Q: What does ML-r2SCAN give for Ba₂Ca₄In₃₆Co₂₁ (P3m1)?
A: The Drude plasma frequency is 1.85 eV.

Q: What does ML-r2SCAN give for Fe2IrGa (Immm)?
A: The Drude plasma frequency is 5.34 eV.

Task: estimate the ML-r2SCAN result for TeAg2Zn5 (I4/mmm).
Answer: Drude plasma frequency 6.13 eV

Q: What does ML-r2SCAN give for SrMg₃Ag₉ (C2/m)?
A: The Drude plasma frequency is 5.65 eV.